Estimates from a network trained on simulations for real and hypothetical materials (not first-principles results)

1. CaTl<sub>2</sub>I<sub>3</sub>Cl [R3]: ML-hybrid DFT (HSE06) estimated band-gap energy 3.99 eV
2. MgCd<sub>26</sub>O<sub>27</sub> (magnesium cadmium oxide) [F-43m]: ML-hybrid DFT (HSE06) estimated band-gap energy 1.10 eV
3. Mn2PtAlC [P4/mmm]: ML-hybrid DFT (HSE06) estimated band-gap energy 0.00 eV
4. Cs<sub>2</sub>LiCrO<sub>4</sub> (cesium lithium chromium oxide) [Cc]: ML-hybrid DFT (HSE06) estimated band-gap energy 2.57 eV
5. Ag<sub>2</sub>BaSiSe<sub>3</sub>S [Cm]: an ML model of an optimally tuned hybrid with spin-orbit coupling estimated band-gap energy 1.87 eV
6. AgGeF<sub>5</sub> [C2/c]: ML-hybrid DFT (HSE06) estimated band-gap energy 4.14 eV
7. Mg<sub>3</sub>Cd<sub>2</sub>O<sub>5</sub> (magnesium cadmium oxide) [R-3m]: ML-GW (G0W0 from r²SCAN) estimated band-gap energy 3.69 eV
8. Fe<sub>2</sub>NiAlN (iron nickel aluminum nitride) [P4/mmm]: ML-hybrid DFT (HSE06) estimated band-gap energy 0.00 eV